{"compound": "BeTeO3", "space_group": "Pbca", "method": "ML-r²SCAN", "remark": "without LO-TO splitting", "highest Γ-point phonon frequency [cm-1]": 984}
{"compound": "BaP2S6", "space_group": "C2/c", "method": "ML-r²SCAN+rVV10", "remark": "without LO-TO splitting", "highest Γ-point phonon frequency [cm-1]": 637}
{"compound": "MoWSe2S2", "space_group": "C2/c", "method": "ML-r²SCAN+rVV10", "remark": "without LO-TO splitting", "highest Γ-point phonon frequency [cm-1]": 443}
{"compound": "Ge2P2S6", "space_group": "P21/c", "method": "ML-r²SCAN", "remark": "without LO-TO splitting", "highest Γ-point phonon frequency [cm-1]": 603}
{"compound": "Si7O4N6", "space_group": "P31m", "method": "ML-r²SCAN", "remark": "without LO-TO splitting", "highest Γ-point phonon frequency [cm-1]": 1108}
{"compound": "NaSrGa12Ir2", "space_group": "P-3m1", "method": "ML-r²SCAN", "remark": "without LO-TO splitting", "highest Γ-point phonon frequency [cm-1]": 263}
{"compound": "AgRhS2", "space_group": "R-3m", "method": "ML-HSEsol", "remark": "without LO-TO splitting", "highest Γ-point phonon frequency [cm-1]": 414}
{"compound": "Gd3BiTi4O14", "space_group": "P21", "method": "ML-r²SCAN+U", "remark": "without LO-TO splitting", "highest Γ-point phonon frequency [cm-1]": 806}
{"compound": "CaAl5FeTeO13", "space_group": "P-1", "method": "ML-r²SCAN", "remark": "without LO-TO splitting", "highest Γ-point phonon frequency [cm-1]": 828}
{"compound": "Ca15FeO16", "space_group": "Cm", "method": "ML-r²SCAN", "remark": "without LO-TO splitting", "highest Γ-point phonon frequency [cm-1]": 498}
{"compound": "Na2SrCoV2O8", "space_group": "I-43m", "method": "ML-r²SCAN+U", "remark": "without LO-TO splitting", "highest Γ-point phonon frequency [cm-1]": 922}
{"compound": "SnSeS", "space_group": "C2/m", "method": "ML-r²SCAN+rVV10", "remark": "without LO-TO splitting", "highest Γ-point phonon frequency [cm-1]": 307}
{"compound": "ZnSeO3·H2O", "space_group": "P21/c", "method": "ML-r²SCAN+rVV10", "remark": "without LO-TO splitting", "highest Γ-point phonon frequency [cm-1]": 3543}
{"compound": "Gd2SnO5", "space_group": "Pnma", "method": "ML-GGA-PBEsol", "remark": "without LO-TO splitting", "highest Γ-point phonon frequency [cm-1]": 702}
{"compound": "MgTiO3 (magnesium metatitanate)", "space_group": "R-3c", "method": "ML-r²SCAN", "remark": "without LO-TO splitting", "highest Γ-point phonon frequency [cm-1]": 774}
{"compound": "Zr(HAsO3)2", "space_group": "P-3", "method": "ML-r²SCAN+rVV10", "remark": "without LO-TO splitting", "highest Γ-point phonon frequency [cm-1]": 2799}
{"compound": "Rb2Au2P2S6", "space_group": "C2/m", "method": "ML-r²SCAN+rVV10", "remark": "without LO-TO splitting", "highest Γ-point phonon frequency [cm-1]": 619}
{"compound": "Mn2(TeO3)Br2", "space_group": "P21/m", "method": "ML-r²SCAN+U", "remark": "without LO-TO splitting", "highest Γ-point phonon frequency [cm-1]": 739}
{"compound": "AgNbS2", "space_group": "P63/mmc", "method": "ML-r²SCAN", "remark": "without LO-TO splitting", "highest Γ-point phonon frequency [cm-1]": 443}
{"compound": "Ca4ZnCuSi4O14", "space_group": "P-4", "method": "ML-r²SCAN+U", "remark": "without LO-TO splitting", "highest Γ-point phonon frequency [cm-1]": 1033}
{"compound": "CeRhZn", "space_group": "R-3", "method": "ML-r²SCAN", "remark": "without LO-TO splitting", "highest Γ-point phonon frequency [cm-1]": 196}
{"compound": "ZrSi7O16", "space_group": "Immm", "method": "ML-HSE", "remark": "without LO-TO splitting", "highest Γ-point phonon frequency [cm-1]": 984}
{"compound": "Y2PaO4(AsO4)", "space_group": "P-3m1", "method": "ML-r²SCAN", "remark": "without LO-TO splitting", "highest Γ-point phonon frequency [cm-1]": 832}
{"compound": "CoSnF4", "space_group": "P-1", "method": "ML-r²SCAN+U", "remark": "without LO-TO splitting", "highest Γ-point phonon frequency [cm-1]": 472}